Compound; Space group; Theory; Surface energy γ [J m⁻²]
Fe2Cu2SiBPt3 (10-11); P-3m1; ML-DFT-r2SCAN; 1.54